Properties predicted by machine learning for known or invented materials

cubic KZnF₃ (110)/La₂TiS₅ (100) (Pnma) junction; ML-r²SCAN+rVV10 with HSE06 band edges; valence offset (film less substrate) -3.54 eV
tetragonal Ga₂PtRuNb₂ (I-42d); ML-r²SCAN; shear modulus 77 GPa
orthorhombic Co₇Al₅Ba₂Ge₈ (P222₁); ML-r²SCAN; bulk modulus 106 GPa
orthorhombic In₅Tb₃S₁₂ (Pnma); ML-r²SCAN; shear modulus 33.6 GPa
La4N2Se3 (C2/m); ML-r²SCAN+rVV10; shear modulus 27.1 GPa
Ba3NiNb2O9 (P-3m1); ML-r²SCAN+U and HSE06; electronic permittivity 4.57
Al3Sc(111) on HfO2(101) (tetragonal zirconia structure); ML-r²SCAN+rVV10 with HSE06 band edges; electron barrier 1.87 eV
monoclinic PtSr₂Sb₂ (100) (C2/m); ML-RPBE; adsorption energy of CO by RPBE -0.64 eV
V₃Pd–InAlP₂ (001) interface; ML-r²SCAN with HSE06 band edges (remark: this method failed a lab check); electron barrier 1.05 eV
Ni2ScSbO6 (R3); ML-r²SCAN+U; formation energy -2.09 eV per atom
Ca2Cu4Al3Sn (P-4m2); ML-r²SCAN; plasma frequency 5.48 eV
tetragonal Tc₂MgB₂ (P4/mbm); ML-r²SCAN; estimated band gap 0.00 eV
monoclinic B₁₅Cs₁₆PtO₄₈ (Cm); ML-HSE06; estimated band gap 1.77 eV
monoclinic Fe₅Mn₉Sb₃As₈ (C2/c); ML-r²SCAN+D4; formation energy -0.22 eV per atom
orthorhombic Ta₂PdO₇ (Pnna), substitutional H impurity at the O site; ML-HSE06 (remark: further charges may be stable); transition level above valence band (+1/0) 1.77 eV
cubic Hf₃SiO₈ (110) (P-43m); ML-r²SCAN+rVV10; surface energy 2.08 J/m²